Formula	Space group	System	Method	E_f [eV]
Sr2Ti2O5	Cc	neutral Sr vacancy, Sr-rich	ML-r2SCAN	2.8
Al2Se3	C2/m	neutral Se vacancy, Se-rich	ML-r2SCAN+rVV10	2.7
B2WO6	Pbcn	neutral O vacancy, O-rich	ML-r2SCAN+U	4.6
tungsten rhenium carbide W5Re2C7	Amm2	neutral missing C atom, μ_C at the C-rich limit	ML-PBEsol	2.5
Hf2GeSi	Pmma	neutral missing Ge atom, μ_Ge at the Ge-rich limit	ML-r2SCAN	2.1
praseodymium calcium oxyborate (Ca4PrO(BO3)3)	Cm	neutral missing O atom, μ_O at the O-rich limit	ML-r2SCAN	6.6
In23S28	Cm	neutral In vacancy, In-rich	ML-r2SCAN+rVV10	-0.5
V2(NO4)(N2O7)	C2/c	neutral missing N atom, μ_N at the N-rich limit	ML-r2SCAN+U	1.9
Na4HfThSc2N6	C2/m	neutral N vacancy, N-rich	ML-r2SCAN	3.4
potassium calcium indium silicide KCaIn2Si	C2	neutral missing Ca atom, μ_Ca at the Ca-rich limit	ML-LDA	2.4
B9Ir4Ru15Pt2	Amm2	neutral missing Pt atom, μ_Pt at the Pt-rich limit	ML-r2SCAN	1.6
aluminum titanium oxide AlTiO3	R32	neutral missing Al atom, μ_Al at the Al-rich limit	ML-r2SCAN	2.7
Zr5Ge3B	P63/mcm	neutral missing Zr atom, μ_Zr at the Zr-rich limit	ML-r2SCAN	3.3
palladium(I) oxide (Pd2O)	Pn-3m	neutral missing Pd atom, μ_Pd at the Pd-rich limit	ML-r2SCAN	0.5
Sr5Nb4O15	P-3c1	neutral O vacancy, O-rich	ML-HSE06	5.8
Zr-Ru-Al compound Zr2RuAl3	P63/mmc	neutral missing Zr atom, μ_Zr at the Zr-rich limit	ML-r2SCAN	3.1